A fitted model's guesses (not calculations)

With ML-r2SCAN+rVV10, we obtain for Cs₃La₃NpS₈ [#166] an effective mass of electrons of 4.9 m0.
Calculations on K4Pa3NpN8 [R-3m] with ML-r²SCAN yield an effective mass of electrons of 9.5 m0.
Calculations on TbO(OH) [P21/m] with ML-r²SCAN yield an effective mass of electrons of 0.51 m0.
Calculations on SrBiAgS₃ [#63] with ML-r2SCAN+rVV10 yield an effective mass of electrons of 0.41 m0.
Calculations on Ce2TiBr8 [C2/m] with ML-r2SCAN+U+rVV10 yield an effective mass of electrons of 20.4 m0.
Calculations on Ba9Nb7F53 [P1] with ML-r²SCAN yield an effective mass of electrons of 48 m0.
Calculations on TlMn₂VF₈ [#2] with ML-r2SCAN+U+rVV10 yield an effective mass of electrons of 21.7 m0.
With ML-r2SCAN+rVV10, we obtain for Sr(O2)F2 [C2/m] an effective mass of electrons of 11.2 m0.
Calculations on LiLuF₄ [#60] with ML-r²SCAN yield an effective mass of electrons of 0.59 m0.
With ML-r2SCAN+rVV10, we obtain for RbLi₂SbS₄ [#12] an effective mass of electrons of 0.93 m0.
With ML-r2SCAN+rVV10, we obtain for Sr₂NpS₄ [#55] an effective mass of electrons of 7.7 m0.
With ML-r²SCAN, we obtain for ZrNbO4F [Cc] an effective mass of electrons of 1.54 m0.